Estimated by a model fitted to DFT

At the ML-estimated r2SCAN+rVV10 level, MnGa (001) with a Sc₅Ge₃ (101̄0) overlayer shows an interfacial work of separation of 3.11 J/m^2.
At the ML-estimated r2SCAN+rVV10 level, AlN (112̄0) with a ZrW₂ (110) overlayer (remark: this method failed a lab check: work of separation) shows an interfacial work of separation of 2.83 J/m^2.
According to ML-estimated r2SCAN+rVV10, Lu₂WO₆ (001) with an YbHg (100) overlayer (remark: this method failed a lab check: work of separation) has an interfacial work of separation of 1.92 J/m^2.
At the ML-estimated r2SCAN+rVV10 level, Ga-terminated Ti₂GaC (0001) with an AgMg (110) overlayer (remark: this method has passed no lab check, and failed one on pairs that react) shows an interfacial work of separation of 2.15 J/m^2.
According to ML-estimated r2SCAN+rVV10, I41md TaAs(103) on R-3m SrCN2(01-12) (remark: this method failed a lab check: work of separation) has an interfacial work of separation of 0.65 J/m^2.
At the ML-estimated r2SCAN+rVV10 level, Rb₂O (110) with a LaZn₅ (0001) overlayer (remark: this method failed a lab check: work of separation) shows an interfacial work of separation of 1.21 J/m^2.
At the ML-estimated r2SCAN+rVV10 level, Nb₅N₆ (0001) with a ZrTe (101̄1) overlayer shows an interfacial work of separation of 1.75 J/m^2.
According to ML-estimated r2SCAN+rVV10, Ni₃C (101̄4) with an In (110) overlayer has an interfacial work of separation of 3.09 J/m^2.
According to ML-estimated r2SCAN+rVV10, Fm-3m Ca(111) on C2/c NdNbO4(22-1) (remark: this method failed a lab check: work of separation) has an interfacial work of separation of 1.73 J/m^2.
At the ML-estimated r2SCAN+rVV10 level, Zr₂Ni (110) with a LaB₆ (111) overlayer shows an interfacial work of separation of 2.95 J/m^2.
According to ML-estimated r2SCAN+rVV10, Pm-3m TiIr3(100) on P63/mcm Hf5Ge3(10-10) has an interfacial work of separation of 5.73 J/m^2.
At the ML-estimated r2SCAN+rVV10 level, MgAg (100) with a Ni₃S₂ (101̄1) overlayer shows an interfacial work of separation of 1.76 J/m^2.
At the ML-estimated r2SCAN+rVV10 level, Cr₃C₂ (001) with a CuSe₂ (101) overlayer shows an interfacial work of separation of 3.17 J/m^2.
At the ML-estimated r2SCAN+rVV10 level, zinc blende-structured SiC (110) with a RuAl (110) overlayer (remark: this method failed its lab check) shows an interfacial work of separation of 3.71 J/m^2.
According to ML-estimated r2SCAN+rVV10, hexagonal YSi₂ (101̄1) with a ThNi₂ (0001) overlayer has an interfacial work of separation of 3.65 J/m^2.
According to ML-estimated r2SCAN+rVV10, La₂O₂Se (0001) with a BaZrO₃ (100) overlayer has an interfacial work of separation of 1.22 J/m^2.
At the ML-estimated r2SCAN+rVV10 level, BaZnF₄ (010) with a SnO₂ (110) overlayer shows an interfacial work of separation of 1.05 J/m^2.
According to ML-estimated r2SCAN+rVV10, P42/mnm Bi2MgO6(110) on P4/nmm SrTiN2(001) has an interfacial work of separation of 1.92 J/m^2.
At the ML-estimated r2SCAN+rVV10 level, Cr₂AlC (0001) with a LaMg₃ (111) overlayer shows an interfacial work of separation of 2.98 J/m^2.
At the ML-estimated r2SCAN+rVV10 level, NbP (101) with a Nb₂B₃ (010) overlayer shows an interfacial work of separation of 4.03 J/m^2.
At the ML-estimated r2SCAN+rVV10 level, TiRu (100) with a Dy (0001) overlayer shows an interfacial work of separation of 4.03 J/m^2.
At the ML-estimated r2SCAN+rVV10 level, Mo-terminated Mo₃Si (001) with a K (110) overlayer (remark: this method has passed no lab check, and failed one on pairs that react) shows an interfacial work of separation of 1.02 J/m^2.
At the ML-estimated r2SCAN+rVV10 level, Mg₂NF (001) with a WSe₂ (0001) overlayer shows an interfacial work of separation of 0.47 J/m^2.
At the ML-estimated r2SCAN+rVV10 level, SmSF (001) with a SnO (001) overlayer shows an interfacial work of separation of 0.61 J/m^2.
At the ML-estimated r2SCAN+rVV10 level, CaGa₂As₂ (101̄4) with a RbLuSe₂ (101̄4) overlayer shows an interfacial work of separation of 0.95 J/m^2.
At the ML-estimated r2SCAN+rVV10 level, GeSe (100) with a SnO₂ (101) overlayer shows an interfacial work of separation of 0.65 J/m^2.
According to ML-estimated r2SCAN+rVV10, SrAl₄O₇ (110) with a Ni (100) overlayer (remark: this method failed a lab check: work of separation) has an interfacial work of separation of 1.55 J/m^2.
According to ML-estimated r2SCAN+rVV10, Ag₂BaGeS₄ (001) with a HfH₂ (101) overlayer (remark: this method failed a lab check: work of separation) has an interfacial work of separation of 1.12 J/m^2.
According to ML-estimated r2SCAN+rVV10, CaWO₄ (001) with an YIr₂ (110) overlayer (remark: this method failed a lab check: work of separation) has an interfacial work of separation of 1.26 J/m^2.
At the ML-estimated r2SCAN+rVV10 level, Ba₃SnO (100) with a NdMg₂ (100) overlayer shows an interfacial work of separation of 1.32 J/m^2.
According to ML-estimated r2SCAN+rVV10, P63/mmc Nb2AlC(0001) on Cmcm SrSn(111) has an interfacial work of separation of 2.66 J/m^2.
At the ML-estimated r2SCAN+rVV10 level, Fm-3m CoSi2(110) on F-43m SiC(110) (remark: this method failed a lab check: work of separation) shows an interfacial work of separation of 3.24 J/m^2.